Calculated results with some random noise added

bixbyite In2O3, Ga on In's site next to a vacancy of In by approximate HSE06 → binding energy for all-neutral constituents 0.45 eV